Estimates, from a fitted model

# ML-estimated elastic constant C33 [GPa]; ML-estimated volume per atom [Å³/atom]; ML-estimated thermal conductivity [W/(m K)]; ML-estimated enthalpy of formation from the elements [eV atom⁻¹]
Tm₂Ni₂HoN: 183 17.5 14.4 -0.89
Ca(HS)2 (space group P-3m1): 24.8 18.4 7.2 -1.10
Y₀.₉Yb₀.₁: 63 34 4.91 -0.06
Ni₂Re: 465 12.1 44.5 -0.04
RuSn₅Ce: 142 24 9.2 -0.46
Si₃P₄: 123 19.0 12.0 -0.23
YNb3SiO11: 271 12.4 2.00 -3.12
F2: 11.0 15.2 2.33 -0.22
ZrBr₃.₀₄Cl₀.₀₆: 37.5 31 1.29 -1.63
NdAlSe3: 109 24 0.90 -1.65
Zr₀.₄Sc₀.₆: 102 24 11.3 -0.12
Tl0.75Pd0.25 (space group P63/mmc): 82 24 22.2 -0.16
Y₂Ti: 86 27 9.3 -0.04
Cr₆Al₃Zr: 239 14.1 6.5 -0.18
BiSb3: 43.9 32 9.1 -0.04
Ni₂Sc₂TmC: 181 16.2 11.6 -0.57
YbPSe₄: 49.3 26 1.50 -0.90
Ga₃YLa₃AsO₁₃: 253 13.6 1.80 -2.98
Ti₀.₇₁Ce₀.₂₉O₂: 273 11.8 3.50 -3.39
KP₀.₉V₀.₁O₃: 64 15.3 2.05 -2.53
hexagonal Na₀.₄₉Cs₀.₂₁CoO₂ (space group P6₃/mmc): 115 12.6 3.92 -1.47
Cd₃Pr₂Rb₆K₆Cl₂₄: 30.7 31 0.54 -2.16
trigonal barium perrhenate (space group P3̄m1): 45.8 17.0 1.92 -2.06
Zn₂O: 144 14.0 8.3 -0.97